Estimated by a model fitted to DFT

Within ML-predicted r²SCAN, diffusion of Si-site K via Si vacancies in silicon carbide in F4̄3m (3C, singly positive) is found to have a migration barrier of 5.21 eV.